Estimated by a model fitted to DFT

| Formula | Method | Remark | Work of separation [J/m²] |
|---|---|---|---|
| bcc V(110) on top of trigonal CaMg₂N₂(101̄1) | estimated r²SCAN+rVV10 | this method failed a lab check: work of separation | 1.66 |
| CsCl-type PrHg(111) on top of SiC(111)B (F4̄3m) | estimated r²SCAN+rVV10 | this method failed a lab check: work of separation | 3.22 |
| rhombohedral GeSb₂Te₄(0001) on top of hexagonal Si₃N₄(101̄0) | estimated r²SCAN+rVV10 | - | 0.74 |
| orthorhombic ZrTe₅(010) on top of tetragonal Ti₅Si₄(100) | estimated r²SCAN+rVV10 | - | 1.42 |
| Mo(110) on top of Na₂O(110) (antifluorite type) | estimated r²SCAN+rVV10 | this method failed a lab check: a work of adhesion's change between two substrates | 1.51 |
| orthorhombic YGe(001) on top of tetragonal FePt(001) | estimated r²SCAN+rVV10 | - | 3.23 |
| trigonal SiO₂(101̄0) on top of cubic AgBr(100) | estimated r²SCAN+rVV10 | - | 1.14 |
| cubic LaH₂(111) on top of cubic TiIr₃(111) | estimated r²SCAN+rVV10 | - | 2.94 |